Estimates, from a fitted model

# ML-estimated Knoop hardness [gigapascals]; ML-estimated thermal conductivity k [W/(cm K)]; ML-estimated incompressibility [GPa]; ML-estimated Debye temperature θ_D [K]; ML-estimated average volume per atom [Å³]
Ta0.56Fe1.44P is 11.8 0.053 210 465 12.1
FeSi4 (Pnnm, orthorhombic) is 9.2 0.104 140 685 13.8
La0.95Ce0.05H1.92 is 3.29 0.220 61 330 15.3
Cr2Ru is 5.8 0.158 240 464 12.7
YC10 is 24.2 0.483 160 699 9.4
Nb0.45Co2.55 is 4.90 0.277 200 445 12.0
Ni0.006Bi0.1As0.9Ru0.026Pt0.006Rh0.978 is 7.2 0.057 170 303 15.7
CuFeCoSi is 5.4 0.220 180 427 11.3
GaFe2B2 (Cmmm, orthorhombic) is 8.8 0.164 160 594 9.5
InTmS3 is 2.65 0.0176 60 241 23
Ti0.36Al0.64N is 24.7 0.267 220 870 9.8
Bi5Ag2K3Cl10 is 0.65 0.00404 21 137 29
Pt2InZr is 3.94 0.107 170 195 17.7
Co3YB is 9.3 0.143 160 444 12.4
Ba2LuNbO6 is 8.6 0.0344 150 436 14.7
Ca0.931Mg2.061Al0.0064Si0.0016 is 2.04 0.471 32 362 29
Fe0.97Sb1.99Se0.012S0.008O4 is 2.62 0.0228 48 261 15.6
CuSnAlSe4 is 2.75 0.0174 40 231 25
NbHoSm2O7 is 8.6 0.0089 140 435 13.6
Rh3Sr5 is 1.76 0.137 40 174 30
VB12 (I4/mmm, tetragonal) is 33.2 0.392 230 1106 7.4
La0.2Sc0.8B2 is 17.9 0.51 180 882 10.9
Ba3P6Pt3W2O28 is 5.7 0.0250 59 317 14.0
Nb4C3I is 7.6 0.216 140 407 14.3